Estimates, from a fitted model

# ML-estimated Debye temperature [K]; ML-estimated room-temperature thermal conductivity [W/(m K)]
Co2Mg3O6 = 615 7.2
LuCaLi = 190 42
CuCrPd6 = 294 33
Gd0.85Er0.15PtMg = 211 13
Sc4InCd = 302 8
Mg5RhCe (P4/mmm, #123) = 295 21
Sn5Eu3 = 191 6.0
LaS3 = 282 2.2
Cu2BaGeO4 = 325 1.7
In4Cu2Nd = 268 33
Co2Au = 291 52
IrLaB3 (I4mm, #107) = 427 15
Al3ISb5 (P63/mcm, #193) = 207 2.3
SiAs2O6F2 = 416 4.5
CuAl3NaS11P2 = 285 1.3
Ir4Be3Sb13 (Pm-3n, #223) = 295 4.7
Ti2AlC0.22N0.78 = 718 26
AuTb2C4 (Ibam, #72) = 299 12
AsMo = 440 32
YAl3Cu = 459 44
Bi2RbCs2I2Br7 = 114 0.19
La3Ge = 186 7.2
NiTaS5 = 263 3.3
CaNiTe = 283 2.4
Sm0.85Ce0.15 = 153 7.0
Cu2TeS3 = 263 1.8
Zr2Ni0.3Fe0.7 = 246 8
NbZr2Na = 225 20
Zn2SeO = 317 5.8
TaSiNi (Pnma, #62) = 414 11
NdGePd = 256 6.5
La3Ni1.89Sn6.8Si0.2 = 252 14